Estimates, from a fitted model

ML-estimated energy gap [electron-volts]:
CaFe2S4 0.86
K0.5Na0.5SmP2S6 2.79
Ba4BiAl3O10 3.91
YbAsSe3 0.93
Cu0.04Li0.96GaO2 3.69
Mo0.47W0.53S2 2.02
TaBiSeBr6 1.87
Hf1.76Ti0.24O4 3.98
Ca0.85Ba0.15Se 3.68
Er(AlS2)3 3.05
CsP0.2V0.8O2N2H4 2.99
SNi(InN)4 1.31
Ge3K3NaSe8 2.29
K3As3Ge2Se10 1.74
AgHgCrS3 1.22
Ba0.1Sr1.9NiOsO6 0.60
Ca2Nd2S3O2 3.19
Al0.95Ga0.05P 2.49
Cs0.75Rb0.25IO4 3.55
Co2.9In0.1O4 1.46
Hf0.05Sn0.95O2 3.99
MgS0.1Br2O5.9 5.40
K3YMo4O15 3.60
GeMo3Se7Cl6 1.46
Cs3PMo3O13 3.12
YHfAgSe4 1.29
Fe3B7ISe0.03O12.97 3.27
Sr2Se2GeS2 2.65
K2MgTe2 (space group Ibam) 3.20
Cs1.75Na0.25CrO4 2.95
BaY2Zn0.85Mn0.15O5 3.50
Bi2Te2.85Se0.15 0.19